Task: estimate the ML-r²SCAN result for Sc$_2$BiP in R$\bar{3}$m.
Answer: shear modulus μ 46 GPa

Q: What does ML-r²SCAN give for Cr$_{12}$Co$_2$SiB$_3$ in P$\bar{4}$m2?
A: The shear modulus μ is 160 GPa.

Q: What does ML-r²SCAN give for Ti$_3$TcRh$_2$ in P4/mmm?
A: The shear modulus μ is 77 GPa.

Q: What does ML-r2SCAN+rVV10 give for ScNb$_2$Sn in Cmcm?
A: The shear modulus μ is 43 GPa.

Q: What does ML-r2SCAN+U+rVV10 give for Ni$_3$(AsO$_4$)$_2$ in P2$_1$/c?
A: The shear modulus μ is 61 GPa.

Task: estimate the ML-r²SCAN result for Sr$_2$Ir$_3$ZnSi$_4$ in P$\bar{4}$m2.
Answer: shear modulus μ 40 GPa

Q: What does ML-r²SCAN give for SrZr6TiInN11 in Pnma?
A: The shear modulus μ is 84 GPa.

Q: What does ML-GGA-PBEsol give for MgSc$_6$Cd$_8$Pt in P4/mbm?
A: The shear modulus μ is 32 GPa.